ML-r²SCAN+rVV10 predicts that LaTeO₃·H₂O [P2₁/c] has a hole effective mass of 4 m0.

ML-r²SCAN gives Li₂Mg₃Zn₂As₂N₂ [C2] a hole effective mass of 0.5 m0.

ML-r²SCAN+U gives FeNiVO(NbO₄)₂ [Pnma] a hole effective mass of 23 m0.

ML-r²SCAN predicts that Li2PuCl6 [P42/mnm] has a hole effective mass of 4 m0.

ML-r²SCAN gives NiGaAlF6 [P312] a hole effective mass of 1.9 m0.

ML-r²SCAN gives FrSr2AgI4F4 [I4/mcm] a hole effective mass of 1.0 m0.

ML-r²SCAN gives AlTa₃N₆ [Cm] a hole effective mass of 1.3 m0.

ML-r²SCAN gives Na₂ScGaSe₄ [P2/m] a hole effective mass of 0.8 m0.

ML-r²SCAN+rVV10 predicts that C₁₂H₈Ag₂N₄ [Pnc2] has a hole effective mass of 2.7 m0.

ML-r²SCAN+rVV10 gives Bi₂Se₂S [P1̄] a hole effective mass of 0.8 m0.

ML-r²SCAN+rVV10 gives Cs₂PdI₄ [P4/mmm] a hole effective mass of 2.4 m0.

ML-r²SCAN+rVV10 predicts that C₁₆H₁₂Cl₂IrN₈ [P1̄] has a hole effective mass of 11 m0.